Estimated by a model fitted to DFT

formula, theory, remark, result
SnTe(110) [Fm-3m] on SiC2N4(100) [Pn-3m], ML-estimated r2SCAN+rVV10, -, work of separation per unit area 0.67 J/m²
Co(10-11) [P6_3/mmc] on NaNO3(0001) [R-3c], ML-estimated r2SCAN+rVV10, this method failed a lab check: work of separation, work of separation per unit area 1.93 J/m²
AuZn(110) [Pm-3m] on Sc2Si2O7(110) [C2/m], ML-estimated r2SCAN+rVV10, this method failed a lab check: work of separation, work of separation per unit area 0.66 J/m²
P-62m Pd2Si(10-10) on P2/c YTaO4(11-1), ML-estimated r2SCAN+rVV10, this method failed a lab check: work of separation, work of separation per unit area 1.09 J/m²
Gd2BiO2(103) [I4/mmm] on NiAl(110) [Pm-3m], ML-estimated r2SCAN+rVV10, -, work of separation per unit area 1.42 J/m²
ZrW2(100) [Fd-3m] on PbS(110) [Fm-3m], ML-estimated r2SCAN+rVV10, this method failed a lab check: work of separation, work of separation per unit area 2.58 J/m²
Ta(110)/C40-structured TaSi2(10−11), ML-estimated r2SCAN+rVV10, "this method has passed no lab check, and failed one on pairs that react", interface separation energy 4.27 J/m²
Re(10-10) [P6_3/mmc] on CoGa(110) [Pm-3m], ML-estimated r2SCAN+rVV10, -, work of separation per unit area 4.08 J/m²
Fe2B(001) [I4/mcm] on InTaO4(010) [P2/c], ML-estimated r2SCAN+rVV10, this method failed a lab check: work of separation, work of separation per unit area 1.79 J/m²
Pm-3m ZrRu(110) on F-43m SiGe(110), ML-estimated r2SCAN+rVV10, this method failed a lab check: work of separation, work of separation per unit area 3.61 J/m²
CuAl2(110) [I4/mcm] on Nb4N5(100) [I4/m], ML-estimated r2SCAN+rVV10, -, work of separation per unit area 2.17 J/m²
Pm-3m HfRu(100) on I4/mmm Ba4Sb2O(001), ML-estimated r2SCAN+rVV10, this method failed a lab check: work of separation, work of separation per unit area 1.74 J/m²
Ni(001)/ruthenium diboride-structured RuB2(110), ML-estimated r2SCAN+rVV10, "this method has passed no lab check, and failed one on pairs that react", interface separation energy 4.52 J/m²
Ti(0001)/fluorite-structured CoSi2(111), ML-estimated r2SCAN+rVV10, "this method has passed no lab check, and failed one on pairs that react", interface separation energy 4.59 J/m²
Fm-3m NdTe(100) on F-43m BN(100), ML-estimated r2SCAN+rVV10, this method failed a lab check: work of separation, work of separation per unit area 1.98 J/m²
Cu2ZnSnSe4(100) [I-4] on NaCl(100) [Fm-3m], ML-estimated r2SCAN+rVV10, -, work of separation per unit area 0.16 J/m²
TaN(10-10) [P-62m] on HfMo2(110) [Fd-3m], ML-estimated r2SCAN+rVV10, -, work of separation per unit area 4.81 J/m²
NbGa3(112) [I4/mmm] on MgTiO3(01-12) [R-3], ML-estimated r2SCAN+rVV10, this method failed a lab check: work of separation, work of separation per unit area 1.61 J/m²
Nb5N6(0001) [P6_3/mcm] on Mo(111) [Im-3m], ML-estimated r2SCAN+rVV10, -, work of separation per unit area 3.02 J/m²
CuS2(110) [Pa-3] on Ni3Se2(01-12) [R32], ML-estimated r2SCAN+rVV10, -, work of separation per unit area 1.54 J/m²
Cmcm ZrSi2(001) on Pm-3m TbMg(100), ML-estimated r2SCAN+rVV10, -, work of separation per unit area 2.75 J/m²
Cr3C(011) [Pnma] on ZrSi2(010) [Cmcm], ML-estimated r2SCAN+rVV10, -, work of separation per unit area 4.62 J/m²
InSbS3(001) [Pnma] on BaAgP(0001) [P6_3/mmc], ML-estimated r2SCAN+rVV10, -, work of separation per unit area 0.8 J/m²
Pm-3m LuPd(111) on I4/mmm Sr4P2O(101), ML-estimated r2SCAN+rVV10, this method failed a lab check: work of separation, work of separation per unit area 1.58 J/m²